Estimates, from a fitted model

Columns: ML-estimated forbidden gap [electron volts]; ML-estimated heat of formation [eV per atom]; ML-estimated electronic dielectric constant; ML-estimated highest phonon frequency [cm^-1]; ML-estimated melting temperature T_m [K]
Ga2MgTe4, 1.80, -0.60, 7.7, 265, 1100
BiOBr0.94I0.06, 2.42, -1.17, 6.5, 485, 880
CdLiAs, 0.60, -0.55, 11.0, 261, 1200
Zn2Ge0.99Si0.01Se4, 2.13, -0.64, 6.9, 308, 1200
NaRbP2Se8, 2.23, -0.50, 5.2, 448, 680
Li4Ge0.85Mn0.15O4, 3.87, -2.21, 2.89, 798, 1400
Cs0.8Rb0.2Ag2TeS6, 2.06, -0.34, 6.0, 433, 770
Sb0.81Bi0.19OsSe, 0.50, -0.23, 16.8, 293, 1600